Estimated by a model fitted to DFT

I4/mmm In(110) on Pm-3m HfIr3(100)
functional: ML-estimated r2SCAN+rVV10
interfacial work of separation: 3.6 J m⁻²

P63/mmc Lu(10-10) on Pnma PtSi(101)
functional: ML-estimated r2SCAN+rVV10
interfacial work of separation: 3.9 J m⁻²

Ta2Se(001)/praseodymium oxytelluride (103)
functional: ML-estimated r2SCAN+rVV10
remark: this method failed a lab check: work of separation
interfacial work of separation: 0.5 J m⁻²

scandium monosilicide (010)/palladium(100)
functional: ML-estimated r2SCAN+rVV10
interfacial work of separation: 4 J m⁻²

Pm-3n Nb3Te(100) on I4/mmm Mn2Au(001)
functional: ML-estimated r2SCAN+rVV10
interfacial work of separation: 3.4 J m⁻²

R-3m PtCoO2(0001) on I4/mmm VNi3(112)
functional: ML-estimated r2SCAN+rVV10
interfacial work of separation: 6.1 J m⁻²

ruthenium diantimonide (010)/cubic germanium telluride (110)
functional: ML-estimated r2SCAN+rVV10
interfacial work of separation: 0.9 J m⁻²

copper germanide (001)/zinc cyanamide (110)
functional: ML-estimated r2SCAN+rVV10
remark: this method failed a lab check: work of separation
interfacial work of separation: 0.7 J m⁻²

LaRh(010)/Sr3As4(110)
functional: ML-estimated r2SCAN+rVV10
remark: this method failed a lab check: work of separation
interfacial work of separation: 1.2 J m⁻²

Fm-3m YN(100) on P4/mbm RbAlF4(001)
functional: ML-estimated r2SCAN+rVV10
interfacial work of separation: 0.2 J m⁻²

tetragonal germanium dioxide (110)/indium nitride (11-20)
functional: ML-estimated r2SCAN+rVV10
interfacial work of separation: 1.2 J m⁻²

4H SiC(11-20) on Pm-3m Sr3BiN(100)
functional: ML-estimated r2SCAN+rVV10
interfacial work of separation: 1.9 J m⁻²

bismuth tantalate (010)/MgPSe3(0001)
functional: ML-estimated r2SCAN+rVV10
interfacial work of separation: 0.3 J m⁻²

tetragonal zirconia(001)/silver hexafluorotantalate (001)
functional: ML-estimated r2SCAN+rVV10
interfacial work of separation: 0.7 J m⁻²

Ta6S(10-1)/strontium oxide (100)
functional: ML-estimated r2SCAN+rVV10
remark: this method failed a lab check: work of separation
interfacial work of separation: 1.7 J m⁻²

Pm-3m LaPb3(100) on Fm-3m Li2Te(110)
functional: ML-estimated r2SCAN+rVV10
remark: this method failed a lab check: work of separation
interfacial work of separation: 0.6 J m⁻²